Q: What does ML-r2SCAN+rVV10 give for a (010) slab of PbGeSe4 (P21/c)?
A: The surface energy γ is 0.23 J/m².

Task: estimate the ML-r2SCAN meta-GGA result for the (01-15) surface of Ti3C2 (R-3m).
Answer: surface energy γ 1.99 J/m²

Q: What does ML-GGA-PBEsol give for a (01-12) slab of Sr3MgSi8 (R32)?
A: The surface energy γ is 0.80 J/m².

Q: What does ML-r2SCAN meta-GGA give for the (001) surface of C14H12O8Zn2 (I41/a)?
A: The surface energy γ is 0.22 J/m².

Task: estimate the ML-r2SCAN meta-GGA result for a (001) slab of AuGa7As6Te2 (P-4m2).
Answer: surface energy γ 0.37 J/m²

Q: What does ML-r2SCAN meta-GGA give for a (0001) slab of Ti2SbS2 (P63/mmc)?
A: The surface energy γ is 0.08 J/m².

Q: What does ML-r2SCAN meta-GGA give for the (001) surface of LaBiO3 (Pnma)?
A: The surface energy γ is 0.56 J/m².

Task: estimate the ML-r2SCAN meta-GGA result for a (0001) slab of LiPt5Cu3 (P-3m1).
Answer: surface energy γ 0.90 J/m²

Task: estimate the ML-r2SCAN+U result for the (001) surface of NaNi2Li3Se2O10 (C2/m).
Answer: surface energy γ 0.64 J/m²

Q: What does ML-r2SCAN meta-GGA give for the (011) surface of InZr3N5 (Pmma)?
A: The surface energy γ is 1.29 J/m².

Task: estimate the ML-r2SCAN meta-GGA result for a (20-21) slab of LaPd3In2 (P6/mmm).
Answer: surface energy γ 1.03 J/m²

Q: What does ML-r2SCAN meta-GGA give for a (131) slab of Ba2InK5S6 (C2/m)?
A: The surface energy γ is 0.32 J/m².